Learned estimates of DFT results for real and hypothetical materials (not first-principles results).

Sc2Al10Zn3Ga2 [P4/mbm] was studied in ML-DFT (r2SCAN), where its interband ε2 (3 eV) equals 18.5.
U$_{3}$Sn$_{3}$Pt$_{8}$Au [No. 194] was studied in ML-DFT (r2SCAN), where its interband ε2 (3 eV) equals 13.7.
Within ML-DFT (r2SCAN), La$_{3}$YCa$_{4}$ [No. 123] is found to have an interband ε2 (3 eV) of 5.23.
Zr4NiPt [I422] was studied in ML-DFT (r2SCAN), where its interband ε2 (3 eV) equals 14.0.
Ca$_{4}$ZnSnN$_{2}$ [No. 38] was studied in ML-DFT (r2SCAN), where its interband ε2 (3 eV) equals 7.31.
Within ML-DFT (r2SCAN), MoAu$_{4}$ [No. 87] is found to have an interband ε2 (3 eV) of 17.1.
Within ML-r²SCAN+rVV10, BaBi5 [Cmmm] is found to have an interband ε2 (3 eV) of 11.8.
Within ML-DFT (r2SCAN), Y$_{2}$Fe$_{2}$Sn$_{2}$C [No. 12] is found to have an interband ε2 (3 eV) of 13.0.